# Machine-learning estimates for real and hypothetical materials

ML-DFT-r2SCAN run on hexagonal Hf₃PaMn₂In₂Cu₂ [P6̄m2] finished: ΔHf = -0.14 eV/atom
ML-DFT-r2SCAN run on orthorhombic Hf₄MnFe₃ [Pmmm] finished: ΔHf = -0.08 eV/atom